Estimates only: a machine-learned model predicted what each named method would give, and no value below is a calculation or measurement. Some random noise has been added.

We consider an interface holding titanium at an areal density of 10.4 nm^-2 between Ag(111) and α-MoB-structured WB(112) (remark: not checked against measurements), for which the ML-estimated r2SCAN work of adhesion (energy per area to part the interface into relaxed surfaces, leaving the impurity where the energy is lower) is 2.5 J m-2.
In the ML-estimated r2SCAN+rVV10 description of a film of TiN(001) on C-terminated ζ-Fe2N-structured W2C(110) with hydrogen at 13.8 atoms per nm² at the interface (remark: this method has passed no lab check, and failed one on pairs that react), the separation energy per unit area (after relaxation, impurity kept on the side that minimizes the energy) is about 0.66 J m-2.
With exchange and correlation described by ML-estimated r2SCAN, the impurity-modified work of separation for an interface holding oxygen at 1 monolayer coverage between W(110) and molybdenum disilicide-structured WSi2(110) (remark: not checked against measurements) is 1.61 J m-2.
In ML-estimated HSE06, the binding energy (positive if they attract) (between neutral defects) associated with Ba on Ge's site next to interstitial Cr in zinc-blende SiGe (F-43m, an ordered alloy) is 1.9 eV.
Estimated binding energy (positive if they attract) (between neutral defects) for interstitial Cr next to interstitial Ru in zinc-blende GaSb (F-43m) (ML-estimated HSE06): 2.2 eV.
In the case of Be on Si's site next to interstitial Ag in zinc-blende SiGe (F-43m, an ordered alloy), the complex binding energy (energy cost of separating the pair) for neutral pair from neutral constituents from ML-estimated HSE06 is 1.5 eV.
